Neural-network predictions for possibly hypothetical materials (not calculations)

Task: estimate the ML-r2SCAN and r2SCAN+rVV10 result for PdCs₂Cl₆ [No. 225].
Answer: high-frequency dielectric constant 3.54